Task: estimate the ML-r2SCAN, against HSE06's band edges result for Ag on Ga's site in GaTaO4 [Pnc2].
Answer: distance of the deepest charge transition level from the closer band edge 2.28 eV

Q: What does ML-r2SCAN, against HSE06's band edges give for the point defect H_i in rhombohedral LiScSe2 (lithium scandium selenide) [R-3m]?
A: The distance of the deepest charge transition level from the closer band edge is 0.55 eV.

Q: What does ML-r2SCAN+rVV10, against HSE06's band edges give for a substitutional vanadium impurity at the Te site in monoclinic HgMg3Te4S2 [Pc]?
A: The distance of the deepest charge transition level from the closer band edge is 0.60 eV.

Q: What does ML-r2SCAN, against HSE06's band edges give for the point defect F_i in tetragonal SrLa2Al2O7 (strontium lanthanum aluminum oxide) [I4/mmm]?
A: The distance of the deepest charge transition level from the closer band edge is 1.23 eV.

Task: estimate the ML-r2SCAN, against HSE06's band edges result for the point defect As_Ge in tetragonal ordered Ge0.75Si0.25 [P-4m2].
Answer: distance of the deepest charge transition level from the closer band edge 0.175 eV

Q: What does ML-r2SCAN, against HSE06's band edges give for the point defect Sr_Gd in monoclinic GdTaO4 (gadolinium orthotantalate) [P2/c]?
A: The distance of the deepest charge transition level from the closer band edge is 0.82 eV.

Task: estimate the ML-r2SCAN, against HSE06's band edges result for the point defect Ag_i in monoclinic Gd2Si2O7 (gadolinium disilicate) [C2/m].
Answer: distance of the deepest charge transition level from the closer band edge 1.75 eV

Q: What does ML-r2SCAN, against HSE06's band edges give for the point defect H_i in antifluorite dicalcium silicide?
A: The distance of the deepest charge transition level from the closer band edge is 0.268 eV.